Estimates, from a fitted model

For each compound: ML-estimated high-frequency permittivity; ML-estimated band-gap energy [electron-volts]; ML-estimated compression modulus [GPa]; ML-estimated enthalpy of formation ΔH_f [eV/atom]; ML-estimated volume per atom [Å³]
Er3GdNa3Cl15 2.8 5.8 25.9 -2.46 26
CsLiTe 4.3 3.1 16.9 -1.23 35
AlSb0.6As0.4 9 1.7 64 -0.38 26
GdNdO3 4.4 5.3 141 -3.76 15.0
Ga2Gd12SiO23 3.9 5.7 147 -3.57 14.1
TaRb6KO6 2.8 3.3 35.8 -1.99 22
EuLaO3 4.3 3.6 127 -3.62 15.6
corundum-type Co2O3 9 1.6 244 -1.27 8.8